# ML estimates for known or invented materials

[ML-r²SCAN] Cu₃Ga₄S₁₅Sm₃Sr₃ [P1̄] (remark: without LO-TO splitting): maximum zone-center phonon frequency (no LO-TO splitting) = 390 cm-1
[ML-r2SCAN with HSE06 band edges] AlB₆O₁₈ScSr₆ [R3̄], lanthanum-for-strontium substitution (La_Sr) (remark: further charges may be stable): acceptor ionization energy (0/−1) = 6.1 eV
[ML-r2SCAN+rVV10] In3AlTi2Se10 [Imm2]: modulus of rigidity = 21 GPa
[ML-r²SCAN] AsCMoNb [P6₃mc]: modulus of rigidity = 134 GPa
[an ML model of the bands' velocities (r2SCAN, with PBEsol's spin-orbit correction)] CaInSbRh4Au4 [I4/mmm]: ħω_p (r²SCAN) = 3.5 eV
[ML-r2SCAN+rVV10] ordered Ga₀.₅Al₀.₅P [I4̄2d], temperature: 300: lattice contribution to the thermal conductivity at 300 K (directional average, single isotope per element, r2SCAN + BTE) = 50 W/(m K)
[ML-r²SCAN] O₅TaV [Ama2], neutral oxygen monovacancy (v_O), O-rich regime: energy of formation = 3.9 eV
[ML-r2SCAN+U] CeCsMo₂O₈ [P4̄2₁m]: bulk elastic modulus = 36 GPa
[ML-r²SCAN] C₄Pt₂Ti₅ [R3̄m]: unscreened plasma frequency = 3.3 eV
[ML-r2SCAN+U] AsO₅SrV [C2/c] (remark: without LO-TO splitting): maximum zone-center phonon frequency (no LO-TO splitting) = 859 cm-1
[ML-r2SCAN+rVV10 with HSE06 band edges] rutile RuO₂(100)/monoclinic Bi₂Se₃O₁₀(100) stack, fit 2 (remark: this method failed a lab check): n-type barrier height = 2.0 eV
[ML-r²SCAN] Nb₃Lu on top of HfO₂ (remark: a learned potential made the glass): ideal work of separation with unrelaxed surfaces = 3.5 J/m2
[ML-r²SCAN] Co₆₃Al₂₈Fe₉ metallic glass (at.%) (remark: a learned potential made the glass): formation energy per atom = -0.1 eV per atom
[ML-RPBE] NiV [Pnma], (011) facet: OH adsorption energy (RPBE) = -1.3 eV
[an ML model of a learned potential] a-Ga₆Ge₁₂S₈₂ (at.%): density ρ = 2.3 g/cm3
[ML-r2SCAN+U] GeLi₄MnO₆ [C2]: CBM effective mass = 6 m_0
[ML-r2SCAN+rVV10] P₂S₃ homobilayer (remark: this method failed a lab check): W_sep = 0.23 J/m2
[ML-r²SCAN] CsF₆LaRb₂ [C2/m]: modulus of rigidity = 8 GPa
[ML-HSE06] B₂BaO₆Zn₂ [P2₁2₁2₁]: estimated Eg = 5.1 eV
[ML-r²SCAN] As₂Sb₂Se₃ [R3̄m]: estimated Eg = 0.0 eV
[ML-r²SCAN] AuBaCaN [Cmcm], (010) facet: ionization energy = 3.6 eV
[ML-r²SCAN] CaHg8 [I4/mmm], (100) surface: WF = 3.9 eV
[ML-r2SCAN+rVV10 with HSE06 band edges] monolayer ZrS2 on As(0001) (remark: this method failed a lab check): n-type barrier height = 0.3 eV
[ML-r²SCAN] H₆NaRb₂Sc [Fm3̄m], (111) facet: surface energy γ = 0.3 J/m2
[ML-G0W0 with spin-orbit coupling] scandium niobate [I4₁/amd]: estimated Eg = 5.4 eV
[ML-r²SCAN] Mn2Ga5Fe8Co5 [Pmm2]: unscreened plasma frequency = 4.7 eV
[ML-r2SCAN+U] Ba4Bi3InO12 [Im-3m]: estimated Eg = 0.0 eV
[ML-RPBE] Ga₂Pt₅Rh [P4/mmm], (001) facet: E_ads(H) from RPBE = -0.3 eV
[ML-r2SCAN+rVV10 with HSE06 band edges] rock-salt MgO(100)/orthorhombic CaSO₄(100) interface: Ev(film) - Ev(substrate) = 2.2 eV
[ML-r²SCAN] NaCuPO4 [P212121], neutral O vacancy, O-rich: energy of formation = 3.7 eV
[ML-r²SCAN] ScGaAl2O6 [C2/c], neutral O vacancy, O-rich: energy of formation = 5.7 eV
[ML-r2SCAN+rVV10 with HSE06 band edges] β-Mo₂N(001)/tetragonal ZnF₂(110) stack, fit 3 (remark: this method failed a lab check): n-type barrier height = 1.0 eV